Every entry in this file is a machine-learned estimate of what the listed functional would return, not a calculated or measured result. Some random noise has been added.

If surrogate HSE06 is used for the Mg-on-Hf substitution next to a single Mo interstitial in HfO2 (P21/c), the resulting binding energy (neutral pair relative to its separate neutral parts, positive if bound) is 6.4 eV.
The entry for an interstitial W atom and an interstitial Nb atom in adjacent positions in the zinc-blende GaSb lattice records the surrogate HSE06 pair binding energy (energy of the isolated neutral defects minus that of the neutral pair) as about 1.31 eV.
The short answer is that the surrogate HSE06 defect-pair binding energy (all species neutral, positive for attraction) for vanadium on a host lattice site and Sc occupying one Si site on neighbouring sites in silicon is 3.3 eV.
The neutral-pair binding energy (positive when the pair is more stable than its separate neutral parts) obtained with surrogate HSE06 for an interstitial Ti atom immediately neighbouring one Nb atom in place of a host Ge atom in germanium is about 2.1 eV.
In the case of Au on the Ge sublattice and H occupying one Ge site in adjacent positions in the SiGe, ordered as zinc blende (the real alloy is random) lattice, the pair binding strength (energy by which the neutral pair lies below its separate neutral constituents) from surrogate HSE06 is 1.2 eV.
Checked the surrogate HSE06 association energy (energy released on pairing, with all species neutral) for Co substituting for W directly beside F occupying one S site in bulk 2H-WS2 and got 2.11 eV.
